At the ML-r2SCAN level, Al₈Sn₅P (space group I4̄3m) shows a SOC-corrected cohesive energy of 3.27 eV atom⁻¹.
According to ML-r2SCAN, Ba2AgCuSe2F2 (space group P-4m2) has a SOC-corrected cohesive energy of 4.46 eV atom⁻¹.
At the ML-r2SCAN level, Mg₂V (space group C2/m) shows a SOC-corrected cohesive energy of 2.57 eV atom⁻¹.
At the ML-r2SCAN level, SrMgGaSn2 (space group I-4m2) shows a SOC-corrected cohesive energy of 2.85 eV atom⁻¹.